Surrogate-model predictions

At the ML-estimated r²SCAN+rVV10 level, a LaMg(100) [Pm-3m]/SrHfO3(001) [Pnma] stack (remark: this method failed a lab check: work of separation) shows a work of interfacial separation of 1.39 J/m^2.
According to ML-estimated r²SCAN+rVV10, a film of Pt(111) on SrF2(111) (fluorite structure) (remark: this method failed a lab check: a work of adhesion's change between two substrates) has a work of separation (WoS) of 0.58 J/m^2.
According to ML-estimated r²SCAN+rVV10, a NbAu2(10-10) [P6/mmm]/HfB2(0001) [P6/mmm] stack has a work of interfacial separation of 5.96 J/m^2.
At the ML-estimated r²SCAN+rVV10 level, a film of Cu(001) on NiGe(011) (MnP structure) (remark: this method has passed no lab check, and failed one on pairs that react) shows a work of separation (WoS) of 2.6 J/m^2.
At the ML-estimated r²SCAN+rVV10 level, P21/c Co2Al9(001) on I41/amd Mo2N(001) shows a work of interfacial separation of 3.73 J/m^2.
According to ML-estimated r²SCAN+rVV10, a Nb3Au(100) [Pm-3n]/CdSe(11-20) [P63mc] stack (remark: this method failed a lab check: work of separation) has a work of interfacial separation of 2.1 J/m^2.
According to ML-estimated r²SCAN+rVV10, a LaCd(110) [Pm-3m]/BaAu2P4(001) [Fddd] stack (remark: this method failed a lab check: work of separation) has a work of interfacial separation of 2.23 J/m^2.
At the ML-estimated r²SCAN+rVV10 level, a NiSi2(110) [Fm-3m]/Cu3Au(111) [Pm-3m] stack shows a work of interfacial separation of 2.58 J/m^2.